These calculated values have been blurred a little, so none is exact

formula	symmetry	case	theory	remark	E<sub>bind</sub> (positive means attraction) for (Al<sub>Hf</sub>–Ti<sub>Hf</sub>)′′ formed from Al<sub>Hf</sub>′ + Ti<sub>Hf</sub>′ [eV]
HfZrO<sub>4</sub>	Pc	Al<sub>Hf</sub>-Ti<sub>Hf</sub> pair, an ordered alloy	approximate HSE06	Al_Hf–Ti_Hf can rearrange into a lower defect	0.09